rhombohedral AlTa3(PO4)6 (R3, #146); ML-DFT-r2SCAN; hole mass 12.1 m_e
tetragonal Sr4P2O (I4/mmm, #139); ML-HSE06 with spin-orbit coupling where it matters, averaged at 300 K, over all directions; mean hole mass in HSE06 0.80 mₑ
C14H18Br2N2Po2 (P-1); ML-r2SCAN+rVV10; hole mass 3.5 m_e
triclinic Tl2MnSe2S (P-1, #2); ML-r2SCAN+rVV10; hole mass 0.79 m_e
HfH12C9N6 (Pnma); ML-r2SCAN+rVV10; hole mass 2.97 m_e
Cs2I4O11 (P21/c); ML-DFT-r2SCAN; hole mass 3.9 m_e
triclinic TiV2AgPS2O14 (P-1, #2); ML-r2SCAN+U; hole mass 11.0 m_e
rhombohedral Pu4MgV3Cl21 (R-3, #148); ML-r2SCAN+rVV10; hole mass 33 m_e
C17H16O3S (P-1); ML-r2SCAN+rVV10, averaged at 300 K; mean hole mass 10.1 mₑ
C22H28CoN2O10 (P-1); ML-r2SCAN+rVV10; hole mass 22.2 m_e
rhombohedral HfHSeI (R3m, #160); ML-r2SCAN+rVV10; hole mass 0.75 m_e
monoclinic CsSmTlCuGeTe5 (P21/c, #14); ML-r2SCAN+rVV10; hole mass 0.81 m_e
Ba10CdHgBi2Sb12 (C2/c); ML-r2SCAN+rVV10; hole mass 0.78 m_e
orthorhombic YBi2TaO7 (Imma, #74); ML-DFT-r2SCAN; hole mass 2.03 m_e
trigonal Na5MnN4 (P-3m1, #164); ML-DFT-r2SCAN; hole mass 5.0 m_e
Cs3Tl15Br16Cl8 (P-1); ML-r2SCAN+rVV10; hole mass 2.38 m_e